Estimates, from a fitted model

# ML-estimated lattice contribution to the thermal conductivity [W/(m K)]
Ba3Sr3Ge13O28 = 1.5
ZnAg2GeSe4 (I-4) = 0.53
La0.2821Pr0.6279Fe4Sb11.97 = 1.2
ZrBiPd = 2.4
RuNiIn6 = 1.1
NiSiGd (P6_3mc) = 4.2
YbSr2Sb2 = 1.6
In2.9Ag0.1Pd2 = 1.7
GeSbO3 = 3.8
Cr2OsO (Im-3) = 9
mercuric arsenide (I4_1/acd) = 0.42
Cd4BeS5 = 5.5
Cs4Mg3Se4 = 1.0
Ag0.92InZn0.08Se2 = 0.42
Mg5Cd14Se4S15 = 6.4
Ce0.78La0.22Ni9Si4 = 4.0